# Output of a DFT surrogate for materials that may not exist

At the ML-HSE level, ZnAsS(100) (Pbca, orthorhombic) (from the bulk band edges) shows an ionization potential (IP) of 5.43 eV.
At the ML-HSE level, CsUVO6(001) (P21/c, monoclinic) (from the bulk band edges) shows an ionization potential (IP) of 7.15 eV.
According to ML-r²SCAN+rVV10, the (100) surface of Ba5P2OS (P4/mmm) (from the bulk band edges) has an ionization potential (IP) of 2.50 eV.
At the ML-r²SCAN+rVV10 level, GaHCl2(01-1) (P-1, triclinic) (from the bulk band edges) shows an ionization potential (IP) of 7.89 eV.
At the ML-HSE level, the (20-23) surface of KNpO2(CO3) (P63/mmc) (from the bulk band edges) shows an ionization potential (IP) of 6.47 eV.
According to ML-r²SCAN, the (001) surface of Ac3La3Ga2O12 (I-42m) (from the bulk band edges) has an ionization potential (IP) of 4.47 eV.
At the ML-r²SCAN level, the (100) surface of SrAl2O4 (Pnma) (from the bulk band edges) shows an ionization potential (IP) of 4.07 eV.
According to ML-r²SCAN+rVV10, the (110) surface of AlP (F-43m) (from the bulk band edges) has an ionization potential (IP) of 5.94 eV.
At the ML-HSE level, PtP2S6(001) (C2/m, monoclinic) (from the bulk band edges) shows an ionization potential (IP) of 6.47 eV.
According to ML-r²SCAN, KBe2GaS4(103) (P1, triclinic) (from the bulk band edges) has an ionization potential (IP) of 5.99 eV.
According to ML-r²SCAN, the (001) surface plane of Rh2O3 (rhodium(III) oxide) (Pbcn, orthorhombic) (from the bulk band edges) has an ionization potential (IP) of 6.30 eV.
At the ML-HSE level, RbKSn2Bi2(10-11) (P3m1, trigonal) (from the bulk band edges) shows an ionization potential (IP) of 3.34 eV.
According to ML-r²SCAN+rVV10, BeGaSiP3(001) (P1, triclinic) (from the bulk band edges) has an ionization potential (IP) of 5.60 eV.
At the ML-HSE level, SrYAgSe3(010) (Cmcm, orthorhombic) (from the bulk band edges) shows an ionization potential (IP) of 3.71 eV.
At the ML-HSE level, the (010) surface of H9C8SBrO (P2/c) (from the bulk band edges) shows an ionization potential (IP) of 5.71 eV.
At the ML-r²SCAN level, BaFeF6(301) (I4/mmm, tetragonal) (from the bulk band edges) shows an ionization potential (IP) of 8.10 eV.